Within ML-DFT (r2SCAN), In3Hf on amorphous SiO2 (remark: a learned potential made the glass) is found to have an unrelaxed work of separation of 0.14 J/m².

crystalline IrPt/a-ZrO2 was studied in ML-DFT (r2SCAN) (remark: a learned potential made the glass), where its unrelaxed work of separation equals 1.48 J/m².

Within ML-DFT (r2SCAN), Ba3Ti/a-Al2O3 (remark: a learned potential made the glass) is found to have an unrelaxed work of separation of 2.59 J/m².

Within ML-DFT (r2SCAN), crystalline V3ZrC4/a-Al2O3 (remark: a learned potential made the glass) is found to have an unrelaxed work of separation of 1.12 J/m².

Within ML-DFT (r2SCAN), Re3Lu/a-HfO2, interfacial oxygen 7 nm⁻² (remark: a learned potential made the glass) is found to have an unrelaxed work of separation of 3.75 J/m².

Within ML-DFT (r2SCAN), Au3Nb/a-ZrO2, interfacial oxygen 4.5 nm⁻² (remark: a learned potential made the glass) is found to have an unrelaxed work of separation of 3.13 J/m².

crystalline Ag3Re on amorphous Al2O3 was studied in ML-DFT (r2SCAN) (remark: a learned potential made the glass), where its unrelaxed work of separation equals 0.79 J/m².

Within ML-DFT (r2SCAN), Sr3Hf/a-ZrO2, interfacial oxygen 4.5 nm⁻² (remark: a learned potential made the glass) is found to have an unrelaxed work of separation of 3.52 J/m².